Values estimated by a neural network (not calculations).

ML-r2SCAN with HSE06's shift predicts that amorphous Zr92Te8 oxide (remark: a learned potential made the glass; this method failed a lab check) has an estimated optical band gap (Tauc) of 4.59 eV. ML-DFT-r2SCAN gives hexagonal NiSnTh (P-6m2) an E_f of -0.59 eV per atom. ML-r2SCAN+rVV10 with HSE06 band edges gives P31c Si3N4(10-10) on R-3 CaPdF6(01-12) a valence-band offset (Si3N4 minus CaPdF6) of 2.48 eV. ML-r2SCAN+U gives monoclinic Ag24Al2O15 (C2) an E_f of -0.59 eV per atom.